Estimated by a model fitted to DFT

crystal & space group & system & theory & remark & result \\
\hline
monoclinic HfO2 & - & complex formed by the hafnium vacancy and indium replacing hafnium & estimated hybrid DFT (HSE06) & - & E_bind (In(Hf)^- + V(Hf)^4- ⇌ (In(Hf)-V(Hf))^5-, positive if bound) -0.66 eV \\
2H-WSe2 & P63/mmc & P on Se's site next to P on Se's site & ML-estimated hybrid DFT (HSE06) & - & E_bind (EF = Ev + Eg/2, positive if bound) -0.25 eV \\
α-quartz SiO2 & P3221 & Ba on Si's site next to interstitial O & estimated hybrid DFT (HSE06) & - & E_bind (n-type limit, EF = Ec, positive if bound) -1.44 eV \\
argutite (GeO2) & - & complex formed by cobalt in an interstitial position and chlorine in an interstitial position & ML-hybrid DFT (HSE06) & - & E_bind (Cl(i)^+ + Co(i)^3+ ⇌ (Cl(i)-Co(i))^4+, positive if bound) -0.58 eV \\
C & Fd-3m & Bi on C's site next to Zn on C's site & surrogate hybrid DFT (HSE06) & - & E_bind (neutral defects, positive if bound) 5.25 eV \\
rhombohedral AlLaO3 & - & migration of the calcium interstitial, q=+2 & ML-estimated DFT (r2SCAN) & - & migration barrier 1.55 eV \\
Ge & - & complex formed by selenium on a lattice site and selenium on a lattice site & ML-predicted hybrid DFT (HSE06) & - & E_bind (Se(Ge)^2+ + Se(Ge)^2+ + 3 e⁻ ⇌ (Se(Ge)-Se(Ge))^+, positive if bound) 0.64 eV \\
AsGa & - & complex formed by tungsten replacing gallium and rhenium replacing gallium & surrogate hybrid DFT (HSE06) & shallow levels aren't counted & ε(0/+) − Ev 0.91 eV \\
zinc-blende BN & - & complex formed by yttrium replacing boron and yttrium replacing boron & ML-hybrid DFT (HSE06) & - & E_bind (Y(B)^+ + Y(B)^+ ⇌ (Y(B)-Y(B))^2+, positive if bound) 0.68 eV \\
tetragonal OSn & - & migration of the beryllium interstitial, q=0 & ML-predicted DFT (r2SCAN) & - & migration barrier 0.93 eV \\
rutile SnO2 & P42/mnm & As on Sn's site next to Zr on Sn's site & ML-predicted hybrid DFT (HSE06) & shallow levels aren't counted & ε(-/+) − Ev 2.75 eV \\
4H-CSi & P6_3mc, #186 & complex formed by hydrogen in an interstitial position and iron in an interstitial position & estimated hybrid DFT (HSE06) & shallow levels aren't counted & ε(+/2+) − Ev 0.84 eV \\
zinc-blende InP & F-43m & Nb on In's site next to S on P's site & ML-predicted hybrid DFT (HSE06) & shallow levels aren't counted & Ec − ε(2+/3+) 1.22 eV \\
GaP & F-43m & C migration by the interstitial mechanism, zinc-blende, charge -2 & surrogate DFT (r2SCAN) & - & migration barrier 1.11 eV \\
OZn & - & complex formed by titanium replacing zinc and lutetium replacing zinc & estimated hybrid DFT (HSE06) & - & E_bind (neutral defects, positive if bound) -0.4 eV \\
zinc-blende Si0.5Ge0.5 & - & complex formed by iron replacing silicon and aluminum replacing silicon, alloy in an ordered configuration & ML-predicted hybrid DFT (HSE06) & - & E_bind (Al(Si)^- + Fe(Si)^0 ⇌ (Al(Si)-Fe(Si))^-, positive if bound) 0.05 eV \\
AlAs & - & migration of the vanadium interstitial, q=+2 & ML-hybrid DFT (HSE06) & - & migration barrier 1.66 eV \\
diamond cubic Si & Fd-3m & Au on Si's site next to interstitial Cl & estimated hybrid DFT (HSE06) & shallow levels aren't counted & ε(+/2+) − Ev 0.01 eV \\
bixbyite In2O3 & Ia-3, #206 & complex formed by lithium in an interstitial position and cobalt in an interstitial position & surrogate hybrid DFT (HSE06) & - & E_bind (Co(i)^2+ + Li(i)^+ ⇌ (Co(i)-Li(i))^3+, positive if bound) -0.61 eV \\
baddeleyite (O2Zr) & - & complex formed by tantalum replacing zirconium and strontium replacing zirconium & ML-hybrid DFT (HSE06) & - & E_bind (Sr(Zr)^2- + Ta(Zr)^0 ⇌ (Sr(Zr)-Ta(Zr))^2-, positive if bound) 0.13 eV \\
β-N4Si3 & - & migration of the zirconium interstitial, q=+1 & surrogate hybrid DFT (HSE06) & - & migration barrier 1.01 eV \\
GaInO4Zn & P2/m, #10 & complex formed by tantalum replacing zinc and a gallium-on-indium antisite defect, alloy in an ordered configuration & estimated hybrid DFT (HSE06) & - & E_bind (Ga(In)^0 + Ta(Zn)^2+ ⇌ (Ga(In)-Ta(Zn))^2+, positive if bound) 0.07 eV \\
CuAu-I ordered InGaAs2 & P-4m2 & Na on Ga's site next to a vacancy of In, an ordered alloy & estimated hybrid DFT (HSE06) & - & E_bind (Na(Ga)^0 + V(In)^- ⇌ (Na(Ga)-V(In))^-, positive if bound) 1.2 eV \\
α-Al2O3 & R-3c, #167 & complex formed by tin replacing aluminum and selenium replacing oxygen & ML-hybrid DFT (HSE06) & - & E_bind (Se(O)^2+ + Sn(Al)^+ ⇌ (Se(O)-Sn(Al))^3+, positive if bound) -0.69 eV \\
TeZn & - & migration of the magnesium interstitial, q=+2 & ML-hybrid DFT (HSE06) & - & migration barrier 0.75 eV \\
wurtzite GaN & P63mc & C on Ga's site next to Nb on Ga's site & surrogate hybrid DFT (HSE06) & shallow levels aren't counted & ε(0/+) − Ev 3 eV \\
tetragonal O3SrTi & - & complex formed by hydrogen in an interstitial position and silver replacing titanium & ML-estimated hybrid DFT (HSE06) & - & E_bind (EF = Ev + Eg/2, positive if bound) 0.36 eV \\
hexagonal La2O3 & - & vacancy-assisted diffusion of substitutional carbon on oxygen sites, q=+2 & ML-predicted DFT (r2SCAN) & - & migration barrier 0.98 eV \\
zinc-blende AsB & - & migration of the germanium interstitial, q=+1 & estimated DFT (r2SCAN) & - & migration barrier 1.75 eV \\
ordered Hf0.5Zr0.5O2 & Pc, #7 & complex formed by iodine replacing oxygen and copper replacing hafnium, alloy in an ordered configuration & estimated hybrid DFT (HSE06) & shallow levels aren't counted & ε(3-/2-) − Ev 5.43 eV \\
zircon (O4SiZr) & - & complex formed by nickel in an interstitial position and nitrogen replacing oxygen & ML-predicted hybrid DFT (HSE06) & shallow levels aren't counted & ε(-/0) − Ev 4.27 eV \\
wurtzite AlN & P63mc & C on N's site next to Fe on Al's site & ML-predicted hybrid DFT (HSE06) & - & E_bind (C(N)^- + Fe(Al)^0 ⇌ (C(N)-Fe(Al))^-, positive if bound) 0.36 eV \\